Crystal; Space group; System; Theory; Barrier height for migration [eV]
intermetallic YMgAg₂; Amm2, No. 38; migration of the Ag interstitial, path: the easiest; ML-r2SCAN on a learned potential's paths; 0.20
MgGe₂O₄; I4₁/a, No. 88; Mg vacancy diffusion, ion charge: 2, path: the easiest; ML-HSE06 on a learned potential's paths; 0.99
barium manganese titanium oxide (Ba₄MnTiO₈); Cmmm, No. 65; Ba vacancy diffusion, ion charge: 3, path: the easiest; ML-r2SCAN on a learned potential's paths; 2.14
radium zirconium oxide (Ra₂Zr₇O₁₆); R3̄, No. 148; Ra vacancy diffusion, ion charge: 2, path: the easiest; ML-HSE06 on a learned potential's paths; 1.31
gold zirconium fluoride (AuZrF₆); P1̄, No. 2; F vacancy diffusion, ion charge: -1, path: the easiest; ML-r2SCAN+rVV10 on a learned potential's paths; 0.39
zinc indium chromium sulfide (ZnInCrS₄); Imma, No. 74; S vacancy diffusion, ion charge: -2, path: the easiest; ML-r2SCAN on a learned potential's paths; 1.24
K₂Bi₂(SO₃)₃F₂; Cm, No. 8; migration of the F interstitial, ion charge: -1, path: the easiest; ML-HSE06 on a learned potential's paths; 0.26
magnesium gallium oxide (Mg₃Ga₂O₆); I4/mmm, No. 139; migration of the Mg interstitial, ion charge: 2, path: the easiest; ML-HSE06 on a learned potential's paths; 0.69
strontium ruthenium nitride (Sr₂RuN₂); I4/mmm, No. 139; N vacancy diffusion, path: the easiest; ML-r2SCAN on a learned potential's paths; 1.79
vanadium indium molybdenum oxide (VInMo₂O₁₀); I4₁/amd, No. 141; migration of the O interstitial, path: the easiest; ML-HSE06 on a learned potential's paths; 1.17
gold germanide (Au₃Ge); Pm3̄m, No. 221; migration of the Au interstitial, path: the easiest; ML-r2SCAN on a learned potential's paths; 0.07
calcium copper oxide (Ca₂Cu₃O₅); Cmmm, No. 65; migration of the O interstitial, ion charge: -2, path: the easiest; ML-r2SCAN on a learned potential's paths; 1.32
Zr2GeP6O21; C2/m; O migration by the vacancy mechanism, charge: -2, path: the easiest; ML-HSE06 on a learned potential's paths; 0.97
bismuth lutetium oxide (Bi₃Lu₅O₁₂); Ia3̄d, No. 230; migration of the Bi interstitial, ion charge: 3, path: the easiest; ML-r2SCAN on a learned potential's paths; 0.95
cadmium selenide; P6₃mc, No. 186; Cd vacancy diffusion, ion charge: 2, path: the easiest; ML-HSE06 on a learned potential's paths; 0.83
gold monosulfide; P6₃/mmc, No. 194; migration of the Au interstitial, path: the easiest; ML-r2SCAN on a learned potential's paths; 0.39
Ba3Ti2O7; I4/mmm; Ba migration by the vacancy mechanism, charge: 2, path: the easiest; ML-r2SCAN on a learned potential's paths; 2.46
Ga4Sb3N; P-43m; N migration by the interstitial mechanism, path: the easiest; ML-r2SCAN on a learned potential's paths; 1.46
Ba7SrTi8O24; I4mm; O migration by the vacancy mechanism, charge: -2, path: the easiest; ML-HSE06 on a learned potential's paths; 0.61
Ba₂CuZnO₂Te₂; P3m1, No. 156; Cu vacancy diffusion, path: the easiest; ML-r2SCAN on a learned potential's paths; 0.81
Ca2MnNbO6; P21/m; Ca migration by the vacancy mechanism, charge: 2, path: the easiest; ML-HSE06 on a learned potential's paths; 2.37
Be₈Cr₂ReNi₃O₁₆; P1̄, No. 2; O vacancy diffusion, ion charge: 3, path: the easiest; ML-HSE06 on a learned potential's paths; 1.98
strontium nickel oxide (SrNiO₄); C2/c, No. 15; Sr vacancy diffusion, ion charge: 2, path: the easiest; ML-r2SCAN on a learned potential's paths; 1.29
Pb3Lu2O6; R-3c; O migration by the interstitial mechanism, charge: -2, path: the easiest; ML-HSE06 on a learned potential's paths; 0.92
Cu2CdSiSe2S2; C2; Cu migration by the vacancy mechanism, charge: 1, path: the easiest; ML-HSE06 on a learned potential's paths; 0.86
Ga₂Cu₂Ge₂Sb₃P₃; P2/c, No. 13; P vacancy diffusion, path: the easiest; ML-r2SCAN+rVV10 on a learned potential's paths; 1.28
scandium indium oxide (Sc₃InO₆); P1, No. 1; O vacancy diffusion, ion charge: -2, path: the easiest; ML-r2SCAN on a learned potential's paths; 0.93
barium bismuth oxide (BaBi₂O₄); Pnma, No. 62; Ba vacancy diffusion, ion charge: 2, path: the easiest; ML-HSE06 on a learned potential's paths; 1.04
Cs2MgBeAs2; Ibam; Mg migration by the interstitial mechanism, charge: 3, path: the easiest; ML-HSE06 on a learned potential's paths; 0.47
neodymium cobalt arsenide (NdCoAs₂); P3m1, No. 156; As vacancy diffusion, path: the easiest; ML-r2SCAN on a learned potential's paths; 1.17
francium platinum hydride (Fr₂PtH₂); I4/mmm, No. 139; migration of the Fr interstitial, path: the easiest; ML-r2SCAN on a learned potential's paths; 0.26
aluminum; I4/mmm, No. 139; Al vacancy diffusion, path: the easiest; ML-r2SCAN on a learned potential's paths; 0.61